Surrogate-model predictions for materials that may not exist (not simulated directly):

formula & space group & system & method & ΔE$_{f}$ [eV] \\
\hline
BaAgSb & P213 & neutral Ag vacancy, Ag-rich & ML-r2SCAN+rVV10 & 0.32 \\
Li$_{7}$NSe$_{2}$ & Immm, No. 71 & neutral selenium vacancy (V$_\text{Se}$), in the selenium-rich limit & ML-r2SCAN & 5.03 \\
Zr$_{9}$Ta$_{7}$N$_{24}$ & R$\bar{3}$, No. 148 & neutral nitrogen vacancy (V$_\text{N}$), in the nitrogen-rich limit & ML-r2SCAN & -0.65 \\
C10H14O & Cmc21 & neutral O vacancy, O-rich & ML-r2SCAN+rVV10 & 3.44 \\
Al$_{2}$V$_{4}$N$_{3}$ & P$\bar{6}$m2, No. 187 & neutral aluminum vacancy (Vac$_\text{Al}$), in the aluminum-rich limit & ML-r2SCAN & 1.85 \\
Sn$_{2}$P & P6$_{3}$/mmc, No. 194 & neutral tin vacancy (V$_\text{Sn}$), in the tin-rich limit & ML-r2SCAN & 0.32 \\
Tm$_{2}$Co$_{3}$Si & P6$_{3}$/mmc, No. 194 & neutral cobalt vacancy (V$_\text{Co}$), in the cobalt-rich limit & ML-r2SCAN & 1.21 \\
Ca2CrMoO6 & I4/m & neutral O vacancy, O-rich & ML-r2SCAN & 5.25 \\
BaFe$_{2}$P$_{2}$ & I4/mmm, No. 139 & neutral iron vacancy (V$_\text{Fe}$), in the iron-rich limit & ML-r2SCAN & 1.24 \\
Mg3Bi2Te6 & R-3m & neutral Mg vacancy, Mg-rich & ML-r2SCAN+rVV10 & 2.80 \\
SrAl$_{4}$C$_{2}$N$_{2}$ & P4$_{2}$/m, No. 84 & neutral nitrogen vacancy (V$_\text{N}$), in the nitrogen-rich limit & ML-r2SCAN & 4.74 \\
SrCrTi(PO$_{4}$)$_{3}$ & R3c, No. 161 & neutral phosphorus vacancy (V$_\text{P}$), in the phosphorus-rich limit & ML-r2SCAN+U & 11.74 \\
Ta$_{2}$NbSbN$_{6}$ & Imm2, No. 44 & neutral nitrogen vacancy (V$_\text{N}$), in the nitrogen-rich limit & ML-r2SCAN & 1.30 \\
Ca$_{2}$MnNbO$_{6}$ & P$\bar{4}$3m, No. 215 & neutral oxygen vacancy (V$_\text{O}$), in the oxygen-rich limit & ML-r2SCAN & 3.87 \\
AgBeAlTe$_{3}$ & Cc, No. 9 & neutral silver vacancy (V$_\text{Ag}$), in the silver-rich limit & ML-r2SCAN+rVV10 & 0.55 \\
Ca$_{2}$HfSiO$_{6}$ & P2$_{1}$/c, No. 14 & neutral oxygen vacancy (V$_\text{O}$), in the oxygen-rich limit & ML-r2SCAN & 6.95 \\